Learned estimates of DFT results for real and hypothetical materials (not simulated directly).

Calculations on As vacancy in CdSiAsSb (space group Cc) with ML-DD-RSH-CAM (remark: further charges may be stable) yield a charge-state transition level (0/-) referenced to the VBM of 0.32 eV. Calculations on Gd vacancy in GdZrO4 (space group P1) with ML-r²SCAN with HSE06 band edges (remark: further charges may be stable) yield a charge-state transition level (0/-) referenced to the VBM of 1.31 eV. With ML-r²SCAN with HSE06 band edges, we obtain for a cobalt-for-tantalum substitution in monoclinic TaAlO₄ (space group #12) (remark: further charges may be stable) a charge-state transition level (0/-) referenced to the VBM of 1.69 eV. Calculations on Ba on Hf's site in HfBaS3 (space group Pnma) with ML-HSE (remark: further charges may be stable) yield a charge-state transition level (0/-) referenced to the VBM of 0.43 eV. Calculations on a lithium-for-strontium substitution in tetragonal TiSrN₂ (space group #129) with ML-r²SCAN with HSE06 band edges (remark: further charges may be stable) yield a charge-state transition level (0/-) referenced to the VBM of 0.00 eV. With ML-HSE, we obtain for Li on Zn's site in Dy2ZnS4 (space group Pnma) (remark: further charges may be stable; 4f levels left out) a charge-state transition level (0/-) referenced to the VBM of 0.25 eV. With ML-r²SCAN with HSE06 band edges, we obtain for an oxygen monovacancy in monoclinic TiTbO₃F (space group #12) (remark: further charges may be stable; 4f levels left out) a charge-state transition level (0/-) referenced to the VBM of 4.67 eV. Calculations on antisite magnesium on the antimony sublattice in monoclinic AgMgSbTe₃ (space group #11) with ML-r²SCAN+rVV10 with HSE06 band edges (remark: further charges may be stable) yield a charge-state transition level (0/-) referenced to the VBM of 0.00 eV. Calculations on a gallium-for-germanium substitution in monoclinic CdAg₂GeS₄ (space group #7) with ML-HSE (remark: further charges may be stable) yield a charge-state transition level (0/-) referenced to the VBM of 0.14 eV. With ML-r²SCAN with HSE06 band edges, we obtain for Mn on Ga's site in SrGa2O4 (space group P21/c) (remark: further charges may be stable) a charge-state transition level (0/-) referenced to the VBM of 3.69 eV. Calculations on Mg vacancy in MgCo2S4 (space group R3) with ML-HSE (remark: further charges may be stable) yield a charge-state transition level (0/-) referenced to the VBM of 0.60 eV. With ML-r²SCAN+rVV10 with HSE06 band edges, we obtain for Ge on P's site in SiP2 (space group Pbam) (remark: further charges may be stable) a charge-state transition level (0/-) referenced to the VBM of 0.89 eV. Calculations on a manganese-for-yttrium substitution in rhombohedral LuY₃O₆ (space group #148) with ML-DD-RSH-CAM (remark: further charges may be stable) yield a charge-state transition level (0/-) referenced to the VBM of 3.16 eV. Calculations on a nitrogen monovacancy in trigonal C₆H₁₅NO₄ (space group #147) with ML-HSE (remark: further charges may be stable) yield a charge-state transition level (0/-) referenced to the VBM of 4.64 eV. With ML-r²SCAN with HSE06 band edges, we obtain for an aluminum-for-hydrogen substitution in tetragonal H₆CSeO (space group #99) (remark: further charges may be stable) a charge-state transition level (0/-) referenced to the VBM of 3.61 eV. Calculations on a lithium-for-strontium substitution in orthorhombic SnAu₂SrSe₄ (space group #23) with ML-HSE (remark: further charges may be stable) yield a charge-state transition level (0/-) referenced to the VBM of 0.02 eV. Calculations on a cesium interstitial in orthorhombic BiZnCs (space group #63) with ML-r²SCAN with HSE06 band edges (remark: further charges may be stable) yield a charge-state transition level (0/-) referenced to the VBM of 1.01 eV. With ML-r²SCAN with HSE06 band edges, we obtain for interstitial H in Ce6UO15 (space group P3m1) (remark: further charges may be stable) a charge-state transition level (0/-) referenced to the VBM of 3.10 eV. With ML-r²SCAN with HSE06 band edges, we obtain for a carbon-for-oxygen substitution in triclinic Ti₃Bi₆TeO₁₈ (space group #1) (remark: further charges may be stable) a charge-state transition level (0/-) referenced to the VBM of 2.57 eV. Calculations on an oxygen monovacancy in monoclinic CaBaAs₂O₇ (space group #5) with ML-r²SCAN with HSE06 band edges (remark: further charges may be stable) yield a charge-state transition level (0/-) referenced to the VBM of 4.67 eV. Calculations on a nitrogen-for-oxygen substitution in monoclinic Cs₂C₂O₄ (space group #14) with ML-HSE (remark: further charges may be stable) yield a charge-state transition level (0/-) referenced to the VBM of 3.15 eV. Calculations on Al on Sn's site in Zn2SnSiAs4 (space group I-4) with ML-r²SCAN with HSE06 band edges (remark: further charges may be stable) yield a charge-state transition level (0/-) referenced to the VBM of 0.01 eV. With ML-r²SCAN with HSE06 band edges, we obtain for a fluorine monovacancy in tetragonal YOF (space group #82) (remark: further charges may be stable) a charge-state transition level (0/-) referenced to the VBM of 5.55 eV. With ML-DD-RSH-CAM, we obtain for antisite calcium on the barium sublattice in double perovskite WCaBa₂O₆ (space group #225) (remark: further charges may be stable) a charge-state transition level (0/-) referenced to the VBM of 5.18 eV. With ML-HSE, we obtain for a potassium-for-tellurium substitution in monoclinic Be₂Zn₂MgTe₅ (space group #7) (remark: further charges may be stable) a charge-state transition level (0/-) referenced to the VBM of 1.40 eV. Calculations on a tantalum interstitial in monoclinic TaSr₂N₃ (space group #15) with ML-DD-RSH-CAM (remark: further charges may be stable) yield a charge-state transition level (0/-) referenced to the VBM of 3.18 eV. Calculations on a nitrogen-for-selenium substitution in orthorhombic MgCu₂SiSe₄ (space group #31) with ML-DD-RSH-CAM (remark: further charges may be stable) yield a charge-state transition level (0/-) referenced to the VBM of 1.18 eV. With ML-r²SCAN with HSE06 band edges, we obtain for antisite mercury on the lanthanum sublattice in triclinic Hg₃La₆Na₂C₂O₁₆ (space group #2) (remark: further charges may be stable) a charge-state transition level (0/-) referenced to the VBM of 1.13 eV. Calculations on Fe on Mg's site in MgB2C2 (space group Cmce) with ML-r²SCAN with HSE06 band edges (remark: further charges may be stable) yield a charge-state transition level (0/-) referenced to the VBM of 1.60 eV. Calculations on a nitrogen-for-oxygen substitution in monoclinic PdSeO₄ (space group #15) with ML-HSE (remark: further charges may be stable) yield a charge-state transition level (0/-) referenced to the VBM of 2.34 eV. With ML-r²SCAN with HSE06 band edges, we obtain for Cs on Ba's site in Ba2TiSi2O8 (space group P4bm) (remark: further charges may be stable) a charge-state transition level (0/-) referenced to the VBM of 1.56 eV. With ML-HSE, we obtain for an oxygen monovacancy in monoclinic Al₂Ge₅O₁₃ (space group #15) (remark: further charges may be stable) a charge-state transition level (0/-) referenced to the VBM of 4.72 eV.